Estimates, from a fitted model

For each compound: ML-estimated fusion temperature [K]; ML-estimated total thermal conductivity [W/m·K]; ML-estimated heat of formation [eV per atom]; ML-estimated polycrystalline Young's modulus [GPa]
Li2Dy [I4/mmm] = 720 20 0.03 20
Cd3Sn2GeAs6 = 940 3.7 -0.13 68
Zr4S5N2 = 1900 3.6 -1.9 130
BaMg(SiO3)2 = 1700 2.5 -3.3 120
AlPt4 = 1700 21 -0.58 220
MoS0.5Se1.5 = 1500 25 -0.8 90
Si14H16CuCl12Nb2O2 = 510 2.4 -0.65 21
silver bismuth selenide Ag3Bi2Se2 = 800 2.3 -0.14 29